Learned estimates of DFT results for real and hypothetical materials:

MgPt2F12 in P-1 by ML-r2SCAN+U+rVV10 => ΔE_f -1.84 eV atom⁻¹
YMg2NiW3O12 in P21/m, at 300 K by ML-r2SCAN+U => lattice contribution to thermal conductivity in the isotopically pure limit 4.0 W/m·K
iridium oxide deposited on AlGaN2(0001) by ML-r2SCAN with HSE06 band edges (remark: this method failed a lab check) => electron Schottky barrier 2.01 eV
amorphous SiO2/HfO2 stack with an oxide layer whose cations are 50% calcium and 50% lanthanum by ML-DFT-r2SCAN (remark: a learned potential made the glass; this method failed a lab check; the HfO2 is largely crystalline) => threshold voltage shift -0.789 V